CoNbZn₂B₂ [Amm2]
functional: ML-r2SCAN
B_0: 188 GPa

Ti₆SnO₂N₃ [C2/m]
functional: ML-r2SCAN
B_0: 202 GPa

ordered Ca₂Al₀.₅In₀.₅F₇ [I4/mmm]
functional: ML-r2SCAN
B_0: 91 GPa

ordered Ta₀.₇₅Nb₀.₂₅B₂Rh₂ [R3̄m]
functional: ML-r2SCAN
B_0: 281 GPa

Ni₃Sn₁₂BIrN [P3m1]
functional: ML-r2SCAN
B_0: 84 GPa

BaY₄Pt₄O₁₅ [P1]
functional: ML-r2SCAN
B_0: 166 GPa

Li3Zn4Cd2In3S12 [I-42m]
functional: ML-r²SCAN+rVV10
B_0: 56 GPa

Hf₂TcRu [Fm3̄m]
functional: ML-r2SCAN
B_0: 206 GPa

CsSr₁₀Cu₃O₂₀ [Fd3̄m]
functional: ML-r²SCAN+U+rVV10
B_0: 86 GPa

NaBi₂Sb₃O₁₁ [Pn3̄]
functional: ML-r2SCAN
B_0: 110 GPa

RbRa₃Ag₈Sb₄Te₄ [P4/nmm]
functional: ML-r²SCAN+rVV10
B_0: 44.0 GPa

ordered Rb₀.₄Li₀.₆Ba₁.₂Sr₀.₈ReO₆ [I4/mmm]
functional: ML-r2SCAN
B_0: 74 GPa

Sc₂CoN [P3̄m1]
functional: ML-r2SCAN
B_0: 128 GPa

ZnB₁₂C₆O₁₀ [Pmm2]
functional: ML-r2SCAN
B_0: 90 GPa

Rb₂Nb₃O₅F₇ [C2/c]
functional: ML-r2SCAN
B_0: 46.2 GPa

Sr₂MoO₃F₄ [Cc]
functional: ML-r2SCAN
B_0: 69 GPa